Task: estimate the ML-r2SCAN result for Sc₃As₂PRh₃ (P4/mmm, tetragonal).
Answer: ħω_p 3.38 eV

Task: estimate the ML-PBEsol result for Zr3NiSb7 (Pca21).
Answer: resistivity ρ at 300 K 54 μΩ·cm

Q: What does ML-r2SCAN+rVV10 with HSE06 band edges give for the Bi₂GeTe₄(0001)/perovskite CaSnO₃(001) heterointerface?
A: The valence band step from CaSnO₃ to Bi₂GeTe₄ is 2.32 eV.

Task: estimate the ML-r2SCAN result for non-crystalline NiFeCoB (atomic ratio Ni:Fe:Co:B = 27:24:19:30) (remark: a learned potential made the glass).
Answer: material density 7.73 g/cc

Task: estimate the ML-r2SCAN result for Y8Sb3S4 (C2/m).
Answer: resistivity ρ at 300 K 62 μΩ·cm

Task: estimate the ML-r2SCAN+rVV10 result for C₂₆H₃₄Sb₂O₄S₄ (P1̄, triclinic).
Answer: mh* 6.4 m₀

Task: estimate the ML-r2SCAN result for amorphous SiO2/HfO2 with an oxide layer of 75% P and 25% Be (remark: a learned potential made the glass; this method failed a lab check; the HfO2 is largely crystalline).
Answer: threshold-voltage change (ΔVTH) -0.312 V

Q: What does ML-r2SCAN give for the V_Cu[0] defect in La₂CuMnS₅ (Cmc2₁, orthorhombic) (Cu-rich growth conditions)?
A: The defect formation enthalpy ΔHf is 1.11 eV.